Machine-learning estimates (not calculations):

compound  space group  method  E_f [eV atom⁻¹]
Co1 Cu2 Ge2 Li3 Se16 Si4  No. 160  ML-r2SCAN+U  -0.54
Ni2GaGe3  C2221  ML-r2SCAN meta-GGA  -0.17